Predictions of a model fitted to DFT for materials that may not exist (not simulated directly)

| Crystal | Symmetry | Method | Remark | Result |
|---|---|---|---|---|
| Sr₂RhAlIn₂ | #115 | ML-r2SCAN | - | Young's modulus (Y) 49 GPa |
| NiIrCl | #129 | ML-r2SCAN | - | spectral width of the indefinite-permittivity range 0.09 eV |
| F-43m BeS(110) on P42/n Ag4SiO4(101) | - | ML-r2SCAN+rVV10 | - | d_min (film–substrate) 1.6 Å |
| W₂B/SiGe(110) Schottky contact | - | ML-r2SCAN with HSE06 band edges | this method failed a lab check | Schottky barrier Φp 0.5 eV |
| Sc₃Pd₄Ca₄ | #71 | ML-r2SCAN | - | interband ε2 averaged over 800–2500 nm 37 |
| KHgHF6 | Cm | ML-r2SCAN shifted to the HSE06 gap | - | n∞ 1.7 |
| film of CoAl(110) [Pm3̄m] on TiO₂(110) [P4₂/mnm] | - | ML-r2SCAN+rVV10 with HSE06 band edges | this method failed a lab check | Schottky barrier Φp 2.9 eV |
| Rb4CaI6 | Pbam | ML-r2SCAN+rVV10 and r2SCAN | - | electron polaron effective mass 0.7 m_0 |